Be2GeSiAs4 [I-4] by ML-DFT-r2SCAN => electronic permittivity by r2SCAN 10.6